Estimates, from a fitted model

// K2Re3Hg2C2Se5: ML-estimated mean atomic volume is 25 Å³ per atom
CsP0.1V0.9O3 (RT): ML-estimated band gap = 2.91 electronvolts